Estimated by a model fitted to DFT

Within estimated DFT-HSE06, the complex formed by lutetium at the tungsten position and beryllium in an interstitial position in 2H-WS₂ (remark: shallow levels aren't counted) is found to have a trap level Et − Ev (0/-) of 1.44 eV.

The complex formed by sulfur at the silicon position and selenium at the silicon position in zinc-blende SiGe (modeled as an ordered alloy) was studied in surrogate DFT-HSE06 (remark: shallow levels aren't counted), where its trap level Et − Ev (+/0) equals 0.78 eV.

The complex formed by beryllium at the hafnium position and an oxygen monovacancy in monoclinic HfO₂ (P2₁/c, no. 14) was studied in estimated DFT-HSE06 (remark: shallow levels aren't counted), where its trap level Et − Ev (0/-) equals 4.64 eV.

Within estimated DFT-HSE06, the complex formed by carbon at the scandium position and lithium in an interstitial position in cubic Sc₂O₃ (Ia3̄, no. 206) (remark: shallow levels aren't counted) is found to have a trap level Et − Ev (0/2-) of 4.36 eV.

Within estimated DFT-HSE06, the complex formed by fluorine at the oxygen position and nitrogen in an interstitial position in cubic Y₂O₃ (remark: shallow levels aren't counted) is found to have a trap level Et − Ev (4+/3+) of 0.32 eV.

The complex formed by oxygen at the phosphorus position and nickel in an interstitial position in InP was studied in ML-DFT-HSE06 (remark: shallow levels aren't counted), where its trap level Et − Ev (+/0) equals 1.14 eV.

Within surrogate DFT-HSE06, the complex formed by magnesium at the silicon position and fluorine in an interstitial position in 4H-SiC (P6₃mc, no. 186) (remark: shallow levels aren't counted) is found to have a trap level Et − Ev (0/-) of 1 eV.

The complex formed by hafnium at the aluminum position and sodium in an interstitial position in AlN was studied in ML-DFT-HSE06 (remark: shallow levels aren't counted), where its trap level Et − Ev (+/0) equals 4.56 eV.

Within ML-DFT-HSE06, the complex formed by a substitutional fluorine atom and a carbon interstitial in cubic diamond (C) (remark: shallow levels aren't counted) is found to have a trap level Et − Ev (-/2-) of 5.03 eV.

Y on Hf's site next to interstitial vanadium (V, which isn't a vacancy) in HfSiO4 (I41/amd) was studied in surrogate DFT-HSE06 (remark: shallow levels aren't counted), where its trap level Et − Ev (+/0) equals 4.04 eV.

The complex formed by yttrium at the silicon position and fluorine in an interstitial position in α-quartz SiO₂ was studied in ML-estimated DFT-HSE06 (remark: shallow levels aren't counted), where its trap level Et − Ev (2+/+) equals 0.07 eV.

The complex formed by arsenic at the boron position and carbon at the boron position in hexagonal BN was studied in ML-predicted DFT-HSE06 (remark: shallow levels aren't counted), where its trap level Et − Ev (2+/+) equals 1.38 eV.